# A fitted model's guesses

1. Ni3B on AlN(0001): ML-r2SCAN with HSE06 band edges (remark: this method failed a lab check) Schottky barrier height for electrons 2.88 eV
2. NH4Al(NH3)F4 (C2/m): ML-r2SCAN+rVV10 hole effective mass mp* 4.9 m0